Estimated by a model fitted to DFT

* scandium phosphate (100) with a scandium (0001) overlayer: ML-r2SCAN+rVV10 (remark: this method failed a lab check: a work of adhesion's change between two substrates) ideal work of separation (W_sep) 1.52 J m-2
* cubic LaPd3 (111) deposited on monoclinic Ni3Sn4 (001): ML-r2SCAN+rVV10 separation work 2.19 J m-2
* Fm-3m Ca(100) on P63/mmc MoSe2(0001): ML-r2SCAN+rVV10 (remark: this method failed a lab check: work of separation) separation work 1.13 J m-2
* cubic rubidium sulfide (110) deposited on cubic potassium magnesium fluoride (110): ML-r2SCAN+rVV10 separation work 0.6 J m-2